Please note that all values here are machine-learned estimates of the indicated method's results, not actual calculations or measurements. Some random noise has been added.

For selenium on a host lattice site in the interfacial region of HfOs (relaxed from COD 1523505)/Si (110) (remark: an idealized interface), the interface segregation energy at the estimated r²SCAN level of theory is about -2.1 eV.
Estimated r²SCAN puts the segregation energy per atom (most stable interface position minus a position inside the semiconductor) for the a-Hf$_{0.7}$Al$_{0.3}$O$_{1.59}$N$_{0.18}$/SiGe (001) interface with the ruthenium interstitial (remark: an idealized interface; a learned potential made the glass) at about -0.15 eV.
Using estimated r²SCAN, we find that the interface segregation energy for a single aluminum interstitial at the plane of contact between Mo$_{3}$P and Si (111) (remark: an idealized interface) is about -2.78 eV.
For the best-site segregation energy (interface minus semiconductor interior) of an interstitial iron atom located at the Si (110)/VN (rock salt) boundary (remark: an idealized interface), estimated r²SCAN yields about -1.0 eV.
The estimated r²SCAN data give the interface segregation energy (lowest-energy interface site minus semiconductor bulk site) for one nitrogen atom in place of a host Si atom at the buried interface of Na-covered Si (110) (remark: an idealized interface) as about -2.6 eV.
If estimated r²SCAN is used for interstitial aluminum placed at the Al (fcc)-on-Si (111) interface (remark: an idealized interface), the resulting segregation energy per atom (most stable interface position minus a position inside the semiconductor) is -2.9 eV.
Question: For substitutional arsenic at the boundary between Si (111) and a film of V$_{3}$B$_{2}$ (remark: an idealized interface), what is the interfacial segregation energy in estimated r²SCAN? Answer: -0.71 eV.
The predicted best-site segregation energy for an interstitial chlorine atom at the interface of TaSi$_{2}$ on Ge (110) (remark: an idealized interface), using estimated r²SCAN, is -3.04 eV.
